About these data: all values are estimated by a machine-learned model of the named method and are neither calculated nor measured. Some random noise has been added.

Entry for Au on Si's site next to Be on Si's site in zinc-blende SiGe (F-43m, an ordered alloy): ML-estimated HSE pairing energy (neutral defects, positive = bound) = 0.3 eV.
The table lists the ML-estimated HSE E_b for neutral pair from neutral constituents (positive = bound) for a scandium interstitial paired with beryllium substituting for cerium (Sc_i–Be_Ce) in ceria (CeO2) (Fm-3m) as 6.5 eV.
The ML-estimated r²SCAN data give the interface segregation energy for one magnesium atom in place of a host Si atom at the plane of contact between TiAl2 and Si (111) (remark: an idealized interface) as -4.1 eV.
ML-estimated r²SCAN puts the dopant segregation energy (best interface site relative to the semiconductor interior, negative if the interface is preferred) for zinc at a site normally held by Si at the interface between Y and Si (111) (remark: an idealized interface) at about -2.1 eV.
At the ML-estimated HSE level, the association energy for neutral pair from neutral constituents (energy released on pairing) for La at the Ge position adjacent to interstitial Mn in zinc-blende SiGe (an ordered alloy) is 2.3 eV.
[ML-estimated r2SCAN+rVV10] The relaxed work of separation (cost per unit area of detaching the film, with the impurity on the more favourable face) for an interface holding oxygen at a coverage of 0.44 ML between In (101) and C54-type TiSi2 (010) (remark: this method has passed no lab check, and failed one on pairs that react) is 1.2 J m-2.
Modelling the Au (111)/PdSi (111) boundary decorated with boron at a dose of 4.5e14 cm^-2 (remark: not checked against measurements) with ML-estimated r²SCAN, one finds that the relaxed work of adhesion is about 1.5 J m-2.
The value we adopt for the ML-estimated r2SCAN+rVV10 relaxed work of adhesion of baddeleyite-type HfO2 (111) coated with Cr (110), with 0.62 ML of nitrogen at the boundary (remark: this method failed a lab check: a work of adhesion's change between two substrates) is 1.2 J m-2.
Method: ML-estimated r²SCAN; property: segregation energy (energy change on moving the dopant from inside the semiconductor to its most stable interface site); structure: the hydrogen interstitial sitting between the Pt5Ga3 film and the Si (001) surface (remark: an idealized interface); value: -1.0 eV.
Checked the ML-estimated HSE association energy for neutral pair from neutral constituents (> 0 is attractive) for a complex of a molybdenum interstitial and a molybdenum interstitial in ceria (CeO<sub>2</sub>) (#225) and got 0.6 eV.
Result for Hf on Ge's site next to interstitial vanadium in diamond-cubic Ge (Fd-3m), ML-estimated HSE level, association energy for neutral defects (> 0 is attractive): about 1.54 eV.
